Estimated by a model fitted to DFT

Crystal  Method  Remark  Work of separation [J/m²]
hexagonal ZrTe(11-20)/orthorhombic InS(010)  surrogate r²SCAN+rVV10  this method failed a lab check: work of separation  1.44
cubic LiGa(111)/hexagonal MoC(10-11)  surrogate r²SCAN+rVV10  -  2.27
orthorhombic Ba3P4(010)/rhombohedral CaCN2(11-20)  surrogate r²SCAN+rVV10  -  0.89
trigonal IrGe4(10-11)/hexagonal WN(10-10)  surrogate r²SCAN+rVV10  -  0.97
orthorhombic Ni3B(001)/triclinic HfZrO4(101) [baddeleyite (-101)]  surrogate r²SCAN+rVV10  this method failed a lab check: work of separation  2.3
cubic Ca(111)/cubic AlAs(111)B  surrogate r²SCAN+rVV10  this method failed a lab check: work of separation  1.98
B-terminated aluminium diboride-type YB2(0001)/Cu3Au(111) interface  surrogate r²SCAN+rVV10  this method has passed no lab check, and failed one on pairs that react  3.93
cubic CoGa(110)/monoclinic As2Te3(001)  surrogate r²SCAN+rVV10  this method failed a lab check: work of separation  1.36
cubic YMg(111)/cubic ScAs(100)  surrogate r²SCAN+rVV10  -  1.45
rhombohedral KPrTe2(0001)/hexagonal PrBr3(10-10)  surrogate r²SCAN+rVV10  -  0.35
P42/mnm V8N(100) on Fd-3m Ti2C(100)  surrogate r²SCAN+rVV10  -  4.36
hexagonal LiNbO2(0001)/hexagonal GaN(11-20)  surrogate r²SCAN+rVV10  -  1.36
TaN(11-20) [P-62m]/cubic AgBr(100)  surrogate r²SCAN+rVV10  this method failed a lab check: work of separation  0.57
orthorhombic SiB3(110)/trigonal CaI2(0001)  surrogate r²SCAN+rVV10  -  0.26
tetragonal Nb4N5(001)/monoclinic Ag2SiS3(001)  surrogate r²SCAN+rVV10  this method failed a lab check: work of separation  0.91
anti-anatase-type Mo2N(001)/Ce(001) interface  surrogate r²SCAN+rVV10  this method has passed no lab check, and failed one on pairs that react  3.09
orthorhombic WP2(010)/orthorhombic AlGaN2(010) [wurtzite (10-10)]  surrogate r²SCAN+rVV10  this method failed a lab check: work of separation  2.26
hexagonal Zr2InN(0001)/orthorhombic Ca3GeO(011)  surrogate r²SCAN+rVV10  this method failed a lab check: work of separation  2.74
orthorhombic V6Si5(011)/cubic RuAl(111)  surrogate r²SCAN+rVV10  -  5.15
tetragonal Sn(100)/tetragonal SnO(001)  surrogate r²SCAN+rVV10  this method failed a lab check: work of separation  0.35
R-3m NiCl2(0001) on Pmc21 ScAlN2(100) [wurtzite (11-20)]  surrogate r²SCAN+rVV10  -  0.5
hexagonal YSi2(11-20)/cubic InP(111)B  surrogate r²SCAN+rVV10  this method failed a lab check: work of separation  1.3
cubic YbPd(111)/hexagonal TaGe2(10-11)  surrogate r²SCAN+rVV10  -  3.09
tetragonal W5Si3(110)/tetragonal SrWO4(112)  surrogate r²SCAN+rVV10  this method failed a lab check: work of separation  1.21